Approximate values from a learned model for real and hypothetical materials

cubic Rh₃Ge in Pm3̄n, no. 223, migration of the rhodium interstitial, path: the easiest / ML-r2SCAN on a learned potential's paths / Em 0.4 eV
tetragonal Os₂Ag₁₃S₃F₁₅ in I4̄m2, no. 119, migration of the silver interstitial, path: the easiest / ML-r2SCAN on a learned potential's paths / Em 0.1 eV
Ba2Y2Zn8O13 in Cm, O migration by the vacancy mechanism, charge: -2, path: the easiest / ML-HSE06 on a learned potential's paths / Em 0.8 eV
monoclinic Pb₃O₂Br₂ in C2/m, no. 12, vacancy-mediated bromine self-diffusion, ion charge: 2, path: the easiest / ML-r2SCAN on a learned potential's paths / Em 0.6 eV
orthorhombic AgTbBaTe₃ in Cmcm, no. 63, vacancy-mediated silver self-diffusion, ion charge: 1, path: the easiest / ML-r2SCAN+rVV10 on a learned potential's paths / Em 1.4 eV
cubic radium selenide (RaSe) in Fm3̄m, no. 225, migration of the selenium interstitial, path: the easiest / ML-HSE06 on a learned potential's paths / Em 0.3 eV
ZnGaGeAs3 in P2221, Zn migration by the interstitial mechanism, charge: 3, path: the easiest / ML-r2SCAN+rVV10 on a learned potential's paths / Em 0.4 eV
orthorhombic CdLiRbBr₄ in Imma, no. 74, vacancy-mediated lithium self-diffusion, ion charge: 1, path: the easiest / ML-r2SCAN+rVV10 on a learned potential's paths / Em 0.3 eV